Surrogate-model predictions for materials that may not exist:

Ta₃Pt₅Sb₅ in C2
functional: ML-r²SCAN + SOC
r2SCAN+SOC band gap: 0.87 eV

ordered Ga₀.₇₅Al₀.₂₅P in P4̄3m
functional: ML-r²SCAN + SOC
r2SCAN+SOC band gap: 1.86 eV

Cu2GaBSe4 in I-4
functional: ML-r²SCAN + SOC
r2SCAN+SOC band gap: 1.36 eV

CsSn(BF₄)₃ in R3̄
functional: ML-r²SCAN + SOC
r2SCAN+SOC band gap: 5.67 eV